1. Pa3NpO8 (R-3m): ML-HSE06 estimated energy gap 0.0 eV